# Learned estimates of DFT results for real and hypothetical materials (not first-principles results)

MgHg2Te3 (space group Cc), interstitial B by an ML model of the study of a defect (r²SCAN+rVV10, against HSE06's band edges) (remark: further charges may be stable) -> defect's formation energy in mid-gap, under the growth that favours it 2.8 eV
orthorhombic BiVO$_{4}$ (space group Pbcn, #60), Mn-for-vanadium substitution, Δμ at the growth limit of lowest defect ΔH$_{f}$ by ML-r²SCAN with HSE06 band edges (remark: further charges may be stable) -> formation energy with Fermi level in mid gap 0.8 eV